Surrogate-model predictions

estimated hybrid DFT (HSE06) run on monoclinic hafnium dioxide, In–P complex (In_{Hf}–P_{O}) finished: binding energy E_b (positive = bound) for In_{Hf}^{-} + P_{O}^{5+} -> (In_{Hf}–P_{O})^{4+} = 1.91 eV
estimated hybrid DFT (HSE06) run on 4H-carborundum, Li–Na complex (Li_{Si}–Na_{i}) finished: binding energy E_b (positive = bound) for Li_{Si}^{0} + Na_{i}^{+} -> (Li_{Si}–Na_{i})^{+} = 0.7 eV